# Neural-network predictions for possibly hypothetical materials

| Compound | Space group | Method | Result |
|---|---|---|---|
| Al5Fe3Te2As3S4 | P21/c | ML-r²SCAN+rVV10 | phonon contribution to the Helmholtz free energy (T = 200 K) 22.4 meV atom⁻¹ |
| cesium lead bromide Cs2PbBr6 | Fm-3m, no. 225 | ML-r²SCAN+rVV10 shifted to the HSE06 gap | static refractive index n(0) 2.06 |